Within ML-r²SCAN+rVV10 with HSE06 band edges, the La2SiO5 (−101)–Cu (111) interface is found to have an electron barrier of 2.84 eV.
Within ML-r²SCAN+D4, Ge2Si3As3TeS3 (P-6) is found to have a formation energy of -0.28 eV per atom.
The S(i) defect in ScInS3 (C2/m) was studied in ML-HSE06 (remark: further charges may be stable), where its transition level above valence band (+1/0) equals 0.58 eV.
BaGe/AlSb (110) was studied in ML-r²SCAN with HSE06 band edges (remark: this method failed a lab check), where its electron barrier equals 0.81 eV.
SiTaN2(10-10) surface (P63/mmc) was studied in an ML model of the study of adsorption in HSE06 (starting from r²SCAN's structures), where its adsorption energy of O by HSE06 equals -1.56 eV.
Within ML-r²SCAN, Cs6TeSe6 (R-3) is found to have an electronic permittivity of 4.13.
a solid solution of thallium in molybdenum at a temperature of 600 K was studied in ML-r²SCAN, where its free energy of segregation to grain boundaries equals -1.36 eV.
The (01-18) surface of Ca2NBr (R-3m) (from the bulk band edges) was studied in ML-HSE06, where its ionization potential equals 4.35 eV.
Within ML-r²SCAN, Y2TaO4(AsO4) (Pmc21) is found to have a formation energy of -3.02 eV per atom.
In0.16Ge0.31Se0.39S0.14 glass was studied in ML-r²SCAN+rVV10 (remark: a learned potential made the glass), where its density equals 4.85 g/cm³.
Within ML-r²SCAN+U, Y15ScSb16O48(010) surface (Cm) is found to have an ionization potential of 5.04 eV.
CeSc5Al2(001) surface (I4/mmm) was studied in an ML model of the study of adsorption in HSE06+D4 (starting from r²SCAN's structures), where its adsorption energy of H by HSE06+D4 equals -1.08 eV.
the ZrSi2 (001)–RuAl (110) interface was studied in ML-r²SCAN+rVV10 (remark: this method failed a lab check), where its work of separation equals 3.81 J/m².
Within ML-r²SCAN, Au2ZnAl (P4mm) is found to have a shear modulus of 31.5 GPa.
The V(Te) defect in K2LiHgTe2Se3 (P21/c) was studied in ML-DD-RSH-CAM (remark: further charges may be stable), where its transition level above valence band (0/-1) equals 1.33 eV.
NaSrLaTeO6 (Cc) was studied in ML-DD-r²SCANH with spin-orbit coupling, where its predicted band gap equals 6.63 eV.
The Li(Ga) defect in LiGa2AsSe2 (I-4m2) (in the growth regime where the defect forms most readily) was studied in ML-r²SCAN with HSE06 band edges (remark: further charges may be stable), where its formation energy with Fermi level in mid gap equals 1.39 eV.
Zr2MoRh (Fm-3m) was studied in ML-r²SCAN, where its formation energy equals -0.46 eV per atom.
Within ML-r²SCAN+rVV10, Al0.7Y0.3O1.5 glass (remark: a learned potential made the glass) is found to have a formation energy of -3.43 eV/atom.
Within ML-r²SCAN+rVV10, the BaTe (100)/t-ZrO2 (100) interface (remark: this method failed a lab check) is found to have a work of separation of 0.76 J/m².
CaBi2ZrS6(100) surface (P21/m) (from the bulk band edges) was studied in ML-HSE06, where its ionization potential equals 5.60 eV.
the AlP/AlAs0.3125P0.6875 interface on a (001) GaAs substrate was studied in ML-HSE06 with spin–orbit coupling (remark: this method failed a lab check), where its electron barrier from the first layer into the second equals 0.12 eV.
Within an ML model of a dielectric-dependent hybrid with spin–orbit coupling, the La0.5Bi0.5Al0.25Sc0.75O3/K0.5Ag0.5Ta0.75Nb0.25O3 interface on a (001) SrZr0.75Ge0.25O3 substrate (remark: this method failed a lab check) is found to have a hole barrier from the first layer into the second of 0.45 eV.
Rb3Zn12As6P2N (P-1) was studied in ML-r²SCAN+rVV10, where its formation energy equals -0.36 eV per atom.
Within ML-HSE06, Sr3CrN4(100) surface (Pnma) (from the bulk band edges) is found to have an ionization potential of 3.49 eV.
Within ML-r²SCAN+rVV10, V3Sb3PS2 (P3m1) is found to have a predicted band gap of 0.00 eV.
Within ML-r²SCAN, a-HfSiO4 with a largely disordered SrTi overlayer (remark: a learned potential made the glass; this method failed a lab check) is found to have an effective work function of 3.59 eV.
O vacancy migration in B2OS2 (R-3m) (ion charge: -2, path: the easiest) was studied in ML-HSE06 on a learned potential's paths, where its migration barrier equals 1.67 eV.
Ni5Cu5Pt2 (C2/m) was studied in ML-r²SCAN, where its plasma frequency equals 4.51 eV.
Within ML-r²SCAN, YIn on amorphous HfO2 with 2 O/nm² between them (remark: a learned potential made the glass; this method failed a lab check) is found to have an effective work function of 3.42 eV.
RbZnSb (P63/mmc) was studied in ML-HSE06, where its electronic permittivity equals 8.2.
Within ML-PBEsol, the (10-2) surface of Ba6Co4As2O15 (P21/c) is found to have a surface energy of 0.63 J/m².